Machine-learning estimates, not calculations

BaSiO₃ (001)/InSe (0001) [P6₃/mmc] junction; ML-estimated r²SCAN+rVV10; W_sep 0.29 J/m^2
P4/mmm MnPd(110) on Fd-3m C(100); ML-estimated r²SCAN+rVV10 (remark: this method failed a lab check: work of separation); W_sep 4 J/m^2
P63/mmc Cr2AlC(0001) on Pnma K2SO4(001); ML-estimated r²SCAN+rVV10 (remark: this method failed a lab check: work of separation); W_sep 0.38 J/m^2
YbHg (111)/TmTl (111) junction; ML-estimated r²SCAN+rVV10; W_sep 2.35 J/m^2
Pd₄Se (100)/TlI (010) junction; ML-estimated r²SCAN+rVV10 (remark: this method failed a lab check: work of separation); W_sep 1.27 J/m^2
CdAs₂ (100)/Te₂O₅ (101̄) junction; ML-estimated r²SCAN+rVV10; W_sep 1.27 J/m^2
P4/nmm ZrSiS(001) on Pbcn MgNb2O6(110); ML-estimated r²SCAN+rVV10 (remark: this method failed a lab check: work of separation); W_sep 0.5 J/m^2
TaN (101̄0) [P6̄m2]/ZrSi₂ (010) junction; ML-estimated r²SCAN+rVV10; W_sep 2.86 J/m^2
Nb₂C (011)/CaZrO₃ (010) junction; ML-estimated r²SCAN+rVV10 (remark: this method failed a lab check: work of separation); W_sep 2.22 J/m^2
P63/mmc Hf2S(10-12) on I4/mcm Hf2Si(001); ML-estimated r²SCAN+rVV10; W_sep 3.38 J/m^2
LaRh₂ (100)/LuMg (110) junction; ML-estimated r²SCAN+rVV10; W_sep 3.28 J/m^2
TaB (010)/Li (110) junction; ML-estimated r²SCAN+rVV10; W_sep 2.45 J/m^2
Cu (001) on top of GeO₂ (0001) (quartz type); ML-estimated r²SCAN+rVV10 (remark: this method failed a lab check: a work of adhesion's change between two substrates); W_sep 0.53 J/m^2
Im-3m Na(111) on I4/mmm Ba2SnO4(001); ML-estimated r²SCAN+rVV10 (remark: this method failed a lab check: work of separation); W_sep 0.6 J/m^2
CaZn₂As₂ (101̄1)/BiCuS₂ (001) junction; ML-estimated r²SCAN+rVV10; W_sep 0.55 J/m^2
InSb (110)/CaP (101̄0) junction; ML-estimated r²SCAN+rVV10; W_sep 0.98 J/m^2
Ho (0001)/Li₂CeP₂ (0001) junction; ML-estimated r²SCAN+rVV10 (remark: this method failed a lab check: work of separation); W_sep 1.71 J/m^2
ScPt (111)/MgAu (111) junction; ML-estimated r²SCAN+rVV10; W_sep 2.95 J/m^2
Mg (0001)/TiSb₂ (101) junction; ML-estimated r²SCAN+rVV10; W_sep 1.37 J/m^2
Cmcm LaRh(001) on Imm2 Cu2GeTe3(121); ML-estimated r²SCAN+rVV10; W_sep 2.25 J/m^2
ferroelectric orthorhombic HfO₂ (100)/MgSiN₂ (010) junction; ML-estimated r²SCAN+rVV10; W_sep 3.02 J/m^2
NbPd₃ (101)/HgCdO₂ (100) junction; ML-estimated r²SCAN+rVV10 (remark: this method failed a lab check: work of separation); W_sep 3.77 J/m^2
Rh (111) on top of MnP-type PtSi (210); ML-estimated r²SCAN+rVV10 (remark: this method has passed no lab check, and failed one on pairs that react); W_sep 3.55 J/m^2
P-3m1 CaMg2Bi2(0001) on F-43m CdS(111)A; ML-estimated r²SCAN+rVV10; W_sep 0.94 J/m^2
Ca₂Ge (100)/CdTe (100) junction; ML-estimated r²SCAN+rVV10; W_sep 1.08 J/m^2
Nb₂Se (100)/Mo₃Ge (111) junction; ML-estimated r²SCAN+rVV10; W_sep 2.82 J/m^2
Ge₂Sb₂Te₅ (0001)/ScTaO₄ (010) junction; ML-estimated r²SCAN+rVV10; W_sep 0.33 J/m^2
Sn (110)/BaMg₂P₂ (101̄1) junction; ML-estimated r²SCAN+rVV10 (remark: this method failed a lab check: work of separation); W_sep 0.76 J/m^2
PtSi (101)/TaAs₂ (201̄) junction; ML-estimated r²SCAN+rVV10; W_sep 2.1 J/m^2
Pm-3m LaMg(110) on Pm-3m TiIr3(110); ML-estimated r²SCAN+rVV10; W_sep 4.42 J/m^2
Ni (111) on top of Ti-terminated Mn5Si3-type Ti₅Si₃ (101̄1); ML-estimated r²SCAN+rVV10 (remark: this method has passed no lab check, and failed one on pairs that react); W_sep 4.28 J/m^2
Pd (111) on top of Sn-terminated 211 MAX-type Zr₂SnC (0001); ML-estimated r²SCAN+rVV10 (remark: this method has passed no lab check, and failed one on pairs that react); W_sep 3.81 J/m^2